Surrogate-model predictions

{"compound": "ferroelectric orthorhombic HfO2", "system": "Mo_Hf-W_Hf complex", "method": "estimated HSE06", "remark": "shallow levels aren't counted", "(-5/-6) charge transition level below the CBM [eV]": 0.49}
{"compound": "HfZrO4", "space_group": "Pc", "system": "Ag_Zr-Fe_Zr complex, an ordered alloy", "method": "ML-estimated HSE06", "association energy for (Ag_Zr-Fe_Zr)^{••} from Ag_Zr^{•} + Fe_Zr^{•} (isolated defects minus complex) [eV]": 0.2}
{"compound": "β-Si3N4", "system": "Lu interstitial migration, q=+1", "method": "surrogate r²SCAN", "migration barrier [eV]": 0.4}
{"compound": "SiC", "space_group": "P63mc", "system": "As migration by the vacancy mechanism, 4H, on Si's site, paired with a vacancy of Si, charge 0", "method": "surrogate r²SCAN", "migration barrier [eV]": 4.61}
{"compound": "hexagonal BN", "system": "F_N-F_i complex", "method": "ML-predicted HSE06", "association energy for (F_N-F_i)^{•} from F_N^{••} + F_i′ (isolated defects minus complex) [eV]": 5.26}
{"compound": "rutile GeO2", "space_group": "P4_2/mnm", "system": "Cl_O-Lu_Ge complex", "method": "ML-HSE06", "association energy for neutral pair from neutral constituents (isolated defects minus complex) [eV]": 3.79}
{"compound": "monoclinic Ga2O3", "system": "Zn_Ga-O_i complex", "method": "surrogate HSE06", "association energy for (Zn_Ga-O_i)^{•} from Zn_Ga^{×} + O_i^{•} (isolated defects minus complex) [eV]": 0.64}
{"compound": "zircon-type HfSiO4", "system": "Sb interstitial migration, q=0", "method": "surrogate r²SCAN", "migration barrier [eV]": 0.45}
{"compound": "cubic Y2O3", "space_group": "Ia-3", "system": "substitutional F on the O site paired with an interstitial vanadium atom", "method": "ML-predicted HSE06", "remark": "shallow levels aren't counted", "(+2/+1) charge transition level above the VBM [eV]": 4.13}
{"compound": "bixbyite In2O3", "space_group": "Ia-3", "system": "S on O's site next to Si on In's site", "method": "ML-HSE06", "association energy for (S_O-Si_In)^{•••} from S_O^{••} + Si_In^{•} (isolated defects minus complex) [eV]": 0.49}
{"compound": "diamond-cubic Ge", "space_group": "Fd-3m", "system": "Cl on Ge's site next to In on Ge's site", "method": "ML-estimated HSE06", "remark": "shallow levels aren't counted", "(+2/+1) charge transition level above the VBM [eV]": 0.33}
{"compound": "wurtzite AlN", "space_group": "P6_3mc", "system": "Mg_Al-Sc_Al complex", "method": "estimated HSE06", "remark": "shallow levels aren't counted", "(0/-1) charge transition level below the CBM [eV]": 4.88}